According to ML-r2SCAN+rVV10, CdLi2Se4Si (space group No. 121) (T = 300 K) has a LTC along the c-axis of 4.0 W m⁻¹ K⁻¹.